Sc4NiAs4Pd3 (P4/mmm) by ML-r²SCAN -> Im ε_inter at ħω = 1 eV 21.9
Al27Ce4Ni9 (Cmcm) by ML-r²SCAN -> Im ε_inter at ħω = 1 eV 38.3
Pt12Sc3Sn (P4/mmm) by ML-r²SCAN -> Im ε_inter at ħω = 1 eV 28.9
Mg5F3 (P63/mcm) by ML-r²SCAN -> Im ε_inter at ħω = 1 eV 11.4